# Output of a DFT surrogate for real and hypothetical materials (not simulated directly)

Q: What does ML-HSE06 give for Li₁₁AcMn₂NiF₂₂ (Pm)?
A: The estimated VBM–CBM gap is 3.4 eV.

Q: What does ML-HSE06 give for YMnRuSi₂ (I-4m2)?
A: The estimated VBM–CBM gap is 0.0 eV.

Task: estimate the ML-HSE06 result for Ce₃In₄Si₆ (P-3m1).
Answer: estimated VBM–CBM gap 0.0 eV

Q: What does ML-HSE06 give for MoMn₄S₈ (P-3m1)?
A: The estimated VBM–CBM gap is 0.0 eV.

Q: What does ML-HSE06 give for C₈H₈OS (P2₁/c)?
A: The estimated VBM–CBM gap is 3.8 eV.

Q: What does ML-GW (G₀W₀@r²SCAN) give for NaBiCrMoO₈ (I-4)?
A: The estimated VBM–CBM gap is 3.5 eV.

Q: What does ML-HSEsol give for CsCu₂SbSe₄ (I-42m)?
A: The estimated VBM–CBM gap is 1.1 eV.

Q: What does ML-HSE06 give for InCeBr5 (P21/m)?
A: The estimated VBM–CBM gap is 1.4 eV.

Q: What does ML-HSE06 give for VSnGeTe6 (P-3m1)?
A: The estimated VBM–CBM gap is 0.0 eV.

Task: estimate the ML-HSE06 result for MgVMnGa (F-43m).
Answer: estimated VBM–CBM gap 0.0 eV

Task: estimate the ML-HSE06 result for NiVTcO7 (R-3).
Answer: estimated VBM–CBM gap 3.4 eV

Task: estimate the ML-HSE06+D3 result for Ba₂CdSe₃ (Pnma).
Answer: estimated VBM–CBM gap 2.6 eV

Q: What does ML-HSE06 give for Ti₁₂Al₄Pt₃C (R-3m)?
A: The estimated VBM–CBM gap is 0.0 eV.

Task: estimate the ML-HSE06 result for La₃AuAs₂Te₂ (Fdd2).
Answer: estimated VBM–CBM gap 0.8 eV

Q: What does ML-HSE06 give for BaSr₃Ti₄O₁₂ (I4mm)?
A: The estimated VBM–CBM gap is 3.4 eV.

Q: What does ML-HSEsol give for KTlBiF₆ (Pmmm)?
A: The estimated VBM–CBM gap is 3.1 eV.